Machine-learned estimates follow: all values approximate what the named method would give, and none is a calculation or measurement. Some random noise has been added.

For the oxygen-calcium pair (O_Si–Ca_Si) in Si-I, the pairing energy (positive if bound) for neutral defects expected from surrogate HSE06 is 3.59 eV.
For a system consisting of H on Si's site next to Zr on Si's site in zinc-blende SiGe (F-43m, an ordered alloy), the surrogate HSE06 association energy (energy released on pairing) for neutral defects is about 1.9 eV.
The complex binding energy (isolated defects minus complex) for neutral defects that surrogate HSE06 assigns to a pair made of a Hf-for-Ge substitution and an In-for-Ge substitution in zincblende Si0.5Ge0.5 (alloy in an ordered configuration) is about 0.47 eV.
This section concerns a substitutional Sn atom neighboring interstitial Fe (Sn_Si–Feᵢ) in Si-I, whose binding energy (positive if they attract) (between neutral defects) in surrogate HSE06 is about 0.3 eV.
Modelling a nearest-neighbor Au_Si–Zr_Si pair in zinc-blende SiGe (atomically ordered alloy) with surrogate HSE06, one finds that the binding energy (positive if they attract) (between neutral defects) is about 0.81 eV.
The binding energy for neutral defects (positive means attraction) that surrogate HSE06 assigns to the Mg–Ti complex (Mg_Si–Ti_Si) in Si-I is about 1.41 eV.
Turning to magnesium replacing silicon next to interstitial sulfur in zinc-blende Si0.5Ge0.5 (F-43m, an ordered alloy), the surrogate HSE06 binding energy of the complex (neutral pair from neutral constituents, positive means attraction) amounts to 0.9 eV.
This section concerns a defect pair of selenium on the silicon site and a germanium vacancy (Se_Si–V_Ge) in zinc-blende Si0.5Ge0.5 (ordered alloy structure), whose E_bind (neutral defects, energy cost of separating the pair) in surrogate HSE06 is 1.7 eV.
